Machine-learning estimates, not calculations

{"compound": "garnet Y₃Al₅O₁₂", "space_group": "Ia3̄d, #230", "system": "tantalum hopping between interstitial positions, q=+1", "method": "ML-estimated r2SCAN", "migration barrier [eV]": 1.23}
{"compound": "4H-SiC", "space_group": "P6₃mc, #186", "system": "diffusion of silicon-site indium via silicon vacancies, q=+1", "method": "surrogate r2SCAN", "migration barrier [eV]": 6.48}
{"compound": "monoclinic ZrO₂", "space_group": "P2₁/c, #14", "system": "manganese hopping between interstitial positions, q=0", "method": "ML-r2SCAN", "migration barrier [eV]": 2.52}
{"compound": "Ta", "space_group": "Im-3m", "system": "Na migration by the vacancy mechanism, bcc, on Ta's site, paired with a vacancy of Ta", "method": "ML-estimated r2SCAN", "migration barrier [eV]": 1.03}
{"compound": "Si", "system": "diffusion of silicon-site iodine via silicon vacancies, q=+1", "method": "ML-predicted r2SCAN", "migration barrier [eV]": 1.62}
{"compound": "AlAs", "system": "diffusion of aluminum-site lithium via aluminum vacancies, q=-5", "method": "ML-HSE06", "migration barrier [eV]": 1.78}
{"compound": "zinc blende BAs", "space_group": "F4̄3m, #216", "system": "platinum hopping between interstitial positions, q=+1", "method": "estimated r2SCAN", "migration barrier [eV]": 1.34}
{"compound": "Al2O3", "space_group": "R-3c", "system": "Zr migration by the interstitial mechanism, corundum, charge 0", "method": "ML-predicted HSE06", "migration barrier [eV]": 2.12}
{"compound": "GaSb", "space_group": "F-43m", "system": "N migration by the interstitial mechanism, zinc-blende, charge +1", "method": "surrogate r2SCAN", "migration barrier [eV]": 0.73}
{"compound": "ZnTe", "system": "nitrogen hopping between interstitial positions, q=+1", "method": "ML-predicted HSE06", "migration barrier [eV]": 0.9}
{"compound": "BeO", "space_group": "P63mc", "system": "As migration by the vacancy mechanism, wurtzite, on O's site, paired with a vacancy of O, charge -1", "method": "surrogate HSE06", "migration barrier [eV]": 4.98}
{"compound": "Sc2O3", "space_group": "Ia-3", "system": "Co migration by the interstitial mechanism, bixbyite, charge +1", "method": "ML-estimated r2SCAN", "migration barrier [eV]": 1.34}
{"compound": "CdTe", "system": "titanium hopping between interstitial positions, q=+2", "method": "surrogate HSE06", "migration barrier [eV]": 1.05}
{"compound": "AlN", "system": "strontium hopping between interstitial positions, q=+2", "method": "estimated r2SCAN", "migration barrier [eV]": 1.13}
{"compound": "HfO2", "space_group": "P21/c", "system": "Ni migration by the vacancy mechanism, monoclinic, on Hf's site, paired with a vacancy of Hf, charge +2", "method": "estimated r2SCAN", "migration barrier [eV]": 3.05}
{"compound": "zircon-type ZrSiO₄", "space_group": "I4₁/amd, #141", "system": "chlorine hopping between interstitial positions, q=+3", "method": "ML-HSE06", "migration barrier [eV]": 1.11}
{"compound": "rhombohedral LaAlO₃", "space_group": "R3̄c, #167", "system": "nitrogen hopping between interstitial positions, q=+1", "method": "surrogate r2SCAN", "migration barrier [eV]": 1.97}
{"compound": "hexagonal La₂O₃", "space_group": "P3̄m1, #164", "system": "cobalt hopping between interstitial positions, q=-1", "method": "estimated HSE06", "migration barrier [eV]": 0.97}
{"compound": "ZnO", "system": "silicon hopping between interstitial positions, q=0", "method": "estimated HSE06", "migration barrier [eV]": 0.95}
{"compound": "Rh", "system": "diffusion of rhodium-site niobium via rhodium vacancies", "method": "ML-estimated r2SCAN", "migration barrier [eV]": 1.78}
{"compound": "diamond-cubic C", "space_group": "Fd3̄m, #227", "system": "diffusion of carbon-site molybdenum via carbon vacancies, q=-1", "method": "surrogate r2SCAN", "migration barrier [eV]": 8.21}
{"compound": "WSe2", "space_group": "P63/mmc", "system": "Mo migration by the interstitial mechanism, bulk 2H, charge +3", "method": "surrogate r2SCAN", "migration barrier [eV]": 1.58}
{"compound": "rhombohedral LiTaO₃", "space_group": "R3c, #161", "system": "iodine hopping between interstitial positions, q=+3", "method": "surrogate r2SCAN", "migration barrier [eV]": 2.02}
{"compound": "zinc blende ZnS", "space_group": "F4̄3m, #216", "system": "diffusion of zinc-site silicon via zinc vacancies, q=0", "method": "surrogate r2SCAN", "migration barrier [eV]": 2.21}
{"compound": "Ge", "space_group": "Fd-3m", "system": "Hf migration by the interstitial mechanism, diamond-cubic, charge +2", "method": "ML-predicted r2SCAN", "migration barrier [eV]": 1.53}
{"compound": "TiN", "system": "diffusion of titanium-site yttrium via titanium vacancies", "method": "surrogate r2SCAN", "migration barrier [eV]": 4.14}
{"compound": "Y2O3", "space_group": "Ia-3", "system": "Ga migration by the interstitial mechanism, bixbyite, charge -1", "method": "surrogate HSE06", "migration barrier [eV]": 0.99}
{"compound": "GaP", "space_group": "F-43m", "system": "Ru migration by the interstitial mechanism, zinc-blende, charge +2", "method": "ML-predicted HSE06", "migration barrier [eV]": 1.49}
{"compound": "rock salt ZrN", "space_group": "Fm3̄m, #225", "system": "diffusion of zirconium-site silver via zirconium vacancies", "method": "surrogate r2SCAN", "migration barrier [eV]": 3.38}
{"compound": "bixbyite In₂O₃", "space_group": "Ia3̄, #206", "system": "diffusion of oxygen-site carbon via oxygen vacancies, q=+2", "method": "ML-r2SCAN", "migration barrier [eV]": 1.75}
{"compound": "Si2N2O", "space_group": "Cmc21", "system": "Zn migration by the interstitial mechanism, orthorhombic, charge +1", "method": "ML-r2SCAN", "migration barrier [eV]": 0.46}
{"compound": "SnO2", "space_group": "P42/mnm", "system": "Nb migration by the interstitial mechanism, rutile, charge +5", "method": "ML-predicted r2SCAN", "migration barrier [eV]": 1.12}